Surrogate-model predictions

| crystal | space group | system | theory | remark | result |
|---|---|---|---|---|---|
| HfSiO₄ | No. 141 | strontium–aluminum defect pair (Sr_{Si}–Al_{Hf}) | ML-estimated DFT-HSE06 | - | E_bind (Fermi level at the conduction band minimum, positive = bound) 0.01 eV |
| SiC | P63mc | In migration by the interstitial mechanism, 4H, charge +3 | surrogate DFT-r2SCAN | - | migration barrier 2.08 eV |
| MgO | No. 225 | zinc–boron defect pair (Zn_{Mg}–B_{Mg}) | estimated DFT-HSE06 | shallow levels aren't counted | (2-/-) double acceptor level below the conduction band 0.32 eV |
| zincblende GaAs | No. 216 | silicon–sodium defect pair (Si_{Ga}–Na_{Ga}) | ML-estimated DFT-HSE06 | - | E_bind (Fermi level at the conduction band minimum, positive = bound) 0.69 eV |